Machine-learning estimates, not calculations

compound, system, theory, pair binding energy (positive if bound) for Br(O)⁺ + Hᵢ⁻ ⇌ (Br(O)-Hᵢ)⁰ [eV]
m-HfO₂, Br(O)-Hᵢ complex, ML-HSE06, 0.58